A fitted model's guesses for known or invented materials (not calculations).

- Y2S4O15 (space group P2_1/c): ML-r²SCAN electron effective mass 5.1 m0
- LiTlPo (space group P4/nmm): ML-r2SCAN+rVV10 electron effective mass 0.239 m0
- Na2LaScS4 (space group P2/m): ML-r²SCAN electron effective mass 0.81 m0
- SrCaGa4O8 (space group R-3): ML-r²SCAN electron effective mass 0.37 m0